Machine-learning estimates (not simulated directly):

We ran ML-DFT-r2SCAN on AlCaIn2Sn [Cmcm] and found that its real part of the dielectric constant at a wavelength of 633 nm is -26. We ran ML-DFT-r2SCAN on Au2CW4 [Fd-3m] and found that its real part of the dielectric constant at a wavelength of 633 nm is 2.